Machine-learning estimates for possibly hypothetical materials

* ZrOsSe4 in bilayer form: ML-r²SCAN+rVV10 (remark: this method failed a lab check) ideal work of separation 0.338 J/m²
* InSiSe3 in bilayer form: ML-r²SCAN+rVV10 (remark: this method failed a lab check) ideal work of separation 0.251 J/m²
* bilayer Fe3Te4: ML-r²SCAN+rVV10 (remark: this method failed a lab check) ideal work of separation 0.386 J/m²
* Ni(OH)2 in bilayer form: ML-r²SCAN+rVV10 (remark: this method failed a lab check) ideal work of separation 0.643 J/m²
* bilayer GaGeS: ML-r²SCAN+rVV10 (remark: this method failed a lab check) ideal work of separation 0.253 J/m²
* BiS2 in bilayer form: ML-r²SCAN+rVV10 (remark: this method failed a lab check) ideal work of separation 0.374 J/m²
* TaNi2Se3 in bilayer form: ML-r²SCAN+rVV10 (remark: this method failed a lab check) ideal work of separation 0.343 J/m²
* Sb2Te2S in bilayer form: ML-r²SCAN+rVV10 (remark: this method failed a lab check) ideal work of separation 0.309 J/m²
* CoCl2 in bilayer form: ML-r²SCAN+rVV10 (remark: this method failed a lab check) ideal work of separation 0.207 J/m²
* CoTe2 in bilayer form: ML-r²SCAN+rVV10 (remark: this method failed a lab check) ideal work of separation 0.786 J/m²
* YPS4 in bilayer form: ML-r²SCAN+rVV10 (remark: this method failed a lab check) ideal work of separation 0.217 J/m²
* VRuSe4 in bilayer form: ML-r²SCAN+rVV10 (remark: this method failed a lab check) ideal work of separation 0.376 J/m²